Please note that all values here are machine-learned estimates of the indicated method's results, not actual calculations or measurements. Some random noise has been added.

In this work, the interfacial dopant segregation energy for interstitial Co located at the SiGe(110)/Ga (α-gallium) boundary (remark: an idealized interface) at the ML-predicted r2SCAN meta-GGA level is -3.0 eV.
This section concerns a single Pt interstitial sitting between the TaGe2 film and the Si(001) surface (remark: an idealized interface), whose interface segregation energy in ML-predicted r2SCAN meta-GGA is -2.10 eV.
In this work, the minimum segregation energy (interface minus semiconductor interior, at the most favourable site) for Nb (bcc) on Si(001) with one Be atom in place of a host Si atom at the interface (remark: an idealized interface) at the ML-predicted r2SCAN meta-GGA level is -2.52 eV.
The bulk-to-interface segregation energy for the YB2/Si(111) heterointerface hosting one Cl atom in an interstitial position (remark: an idealized interface), according to ML-predicted r2SCAN meta-GGA, is -4.0 eV.
For the Pd interstitial in the interfacial region of Y2In/Si(111) (remark: an idealized interface), the ML-predicted r2SCAN meta-GGA energy of segregation (dopant at the optimal interface site minus dopant in the semiconductor) is -2.27 eV.
Evaluating the segregation energy (best interface site versus semiconductor bulk, negative values favour pile-up) for an interstitial Mo atom placed at the Mo3Ge-on-Si(110) interface (remark: an idealized interface) with ML-predicted r2SCAN meta-GGA gives -2.3 eV.
The table lists the ML-predicted r2SCAN meta-GGA energy of segregation (dopant at the optimal interface site minus dopant in the semiconductor) for an extra S atom between lattice sites where Gd3Si5 meets SiGe(110) (remark: an idealized interface) as -4.3 eV.
Going by ML-predicted r2SCAN meta-GGA, the solute segregation energy (energy with the dopant at its preferred interface site less that with it in the semiconductor) for substitutional B on the Si site at the SrSi/Si(110) interface (remark: an idealized interface) should be about -0.4 eV.
In the ML-predicted r2SCAN meta-GGA description of Be at a site normally held by Si placed at the Ta3Au-on-Si(110) interface (remark: an idealized interface), the segregation energy (final minus initial energy as the dopant leaves the semiconductor interior for the best interface site) is -3.0 eV.
Density functional theory with ML-predicted r2SCAN meta-GGA puts the solute segregation energy (energy with the dopant at its preferred interface site less that with it in the semiconductor) for a substitutional Te atom at the ZrSi2/Ge(110) interface (remark: an idealized interface) at -2.67 eV.
